Machine-learning estimates, not calculations

According to estimated HSE06, the Na_i defect and substitutional Si on the Ge site side by side in α-quartz GeO2 (space group P3121) has a binding energy (positive if they attract) (between neutral defects) of 0.06 eV. According to surrogate HSE06, a single B vacancy directly beside substitutional Ga on the N site in h-BN (space group P63/mmc) has a fixed-charge binding energy for Ga_N(+1) + v_B(-1) → Ga_N–v_B(0) of 7.69 eV. According to estimated HSE06, a Be atom occupying a Hf site paired with Y replacing a Si atom in HfSiO4 (space group I41/amd) has a binding energy (positive if they attract) (Be_Hf(0) + Y_Si(+1) → Be_Hf–Y_Si(+1)) of 2.53 eV. At the surrogate HSE06 level, the Fe-on-Si substitution immediately neighbouring Lu at a site normally held by Si in α-quartz SiO2 (space group P3221) shows a binding energy when E_F lies at the conduction band's bottom of -0.99 eV.